Surrogate-model predictions for possibly hypothetical materials.

Compound	Functional	Interfacial energy γ [J/m²]
HfGe on AlGaN2(0001)	ML-r2SCAN	0.70
Ta2C/c-BN (001) interface	ML-r2SCAN	3.90
ScRe2/ZnTe (001) interface	ML-r2SCAN	0.58
C49-TiSi2/c-BN (110) interface	ML-r2SCAN	3.10
YC2/AlN (10-10) interface	ML-r2SCAN	1.64
Zr2Cu/AlGaAs2 (001) interface	ML-r2SCAN	-0.59
PtBi2/AlGaAs2 (001) interface	ML-r2SCAN	0.84
NiP/3C-SiC (100) interface	ML-r2SCAN	1.53
Fe5Si3 on SiGe(001)	ML-r2SCAN	1.86
W5Si3/Si (100) interface, with segregated La	ML-r2SCAN	1.11
Hf2Au/GaN (0001) interface	ML-r2SCAN	-0.23
VGe2/AlGaSb2 (110) interface	ML-r2SCAN	1.07
MoSi2 on GaAs(001)	ML-r2SCAN	2.02
HfRh3/6H-SiC (0001) interface	ML-r2SCAN	0.90
RhBi/InAlP2 (110) interface	ML-r2SCAN	0.37
Ni2B on InAlP2(110)	ML-r2SCAN	1.08